Machine-learning estimates for materials that may not exist

RbC4O4N3H2 (P-1) by ML-DFT-r2SCAN -> effective mass (holes) 14 mₑ
Ba5Hf2N6 (P-1, triclinic) by ML-DFT-r2SCAN -> CBM effective mass 0.7 mₑ
CsAgS (Fmmm, orthorhombic) by ML-DFT-HSE06 -> high-frequency dielectric constant 3.9
a-AlSiHfON (23.6 at.% Al, 12.6 at.% Si, 5.9 at.% Hf, 29 at.% O and 29 at.% N) by ML-r2SCAN with HSE06's shift (remark: a learned potential made the glass; this method failed a lab check) -> predicted Tauc optical gap 4.3 eV
InAlAs (50% In)/AlSb, pseudomorphic on Hg0.0625Cd0.9375S(001) by ML-HSE06 with spin–orbit coupling (remark: this method failed a lab check) -> valence band offset of the first layer with respect to the second layer -0.8 eV
Ba2LaWSO4 (I-4, tetragonal), T = 300 K by ML-DFT-r2SCAN -> isotopically pure lattice thermal conductivity 2.5 W/mK
PdH on CdTe(001) by ML-r2SCAN with HSE06 band edges (remark: this method failed a lab check) -> E_c − E_F at the interface 0.3 eV
Zn2Si3O8 (R32, rhombohedral) by ML-r2SCANh (remark: without LO-TO splitting) -> top zone-centre optical mode 1025 cm⁻¹
Y2HfO5 (C2/c), F on O's site by ML-DFT-HSE06 (remark: further charges may be stable) -> (+/0) CTL above the VBM 5.3 eV
SrZrN2(10-14)/SrWO4(001) by ML-r2SCAN+rVV10 with HSE06 band edges -> valence band offset of the film with respect to the substrate 4.1 eV
Sr3Se2S (P-3m1), (01-11) surface, from the bulk band edges by ML-r2SCAN+rVV10 -> valence band maximum below the vacuum level 4.7 eV
a-Se-Ge-As (14 at.% Ge and 9 at.% As, balance Se) by ML-r2SCAN+D3 (remark: a learned potential made the glass) -> formation energy -0.1 eV/atom
CsKPtSe2 (Imm2, orthorhombic), carriers: both by ML-HSE06 with spin-orbit coupling where it matters, over all directions -> CBM effective mass 0.7 mₑ
Ca2Al4Zn2Ga4N6O7 (P21/c, monoclinic) by ML-r2SCAN+U -> predicted bandgap energy 2.6 eV
AgZnPO4 (C2/m) by ML-DFT-HSE06 -> predicted bandgap energy 3.5 eV
a-O-B-N (39 at.% B and 18 at.% N, balance O, ρ = 3.254 g/cm³) by ML-DFT-r2SCAN (remark: a learned potential made the glass) -> ε_s 7.3
lorenzenite (Na2Ti2Si2O9) by ML-DFT-r2SCAN -> effective mass (holes) 6 mₑ
Y4ZnGa3 (Ibam, orthorhombic) by ML-DFT-r2SCAN -> heat of formation -0.6 eV/atom
Ba10Au5Al (Fmm2, orthorhombic) by ML-DFT-r2SCAN -> heat of formation -0.5 eV/atom
Ba5LaIn6 (Immm, orthorhombic), (110) facet by ML-RPBE -> E_vac − E_F 2.6 eV
K3TaO4 (I-43m, cubic), native K interstitial (K_{i}) by ML-r2SCAN with HSE06 band edges (remark: further charges may be stable) -> (+/0) CTL above the VBM 5.1 eV
tribarium diarsenate (R-3m, rhombohedral) by ML-DFT-r2SCAN -> effective mass (holes) 4 mₑ
Tl(0001) on ZnF2(110) (rutile structure) by ML-r2SCAN+rVV10 with HSE06 band edges -> E_c − E_F at the interface 0.6 eV
SnIrHf2 (Cmcm, orthorhombic) by ML-DFT-r2SCAN -> compression modulus 142 GPa